compound, space group, system, functional, migration barrier [eV]
IrAgS2, "Amm2, no. 38", "v(Ag) migration, ion charge: 2, path: the easiest", ML-HSE06 on a learned potential's paths, 0.47
Nb2Se3, "C2/m, no. 12", "v(Se) migration, path: the easiest", ML-r2SCAN+rVV10 on a learned potential's paths, 1.60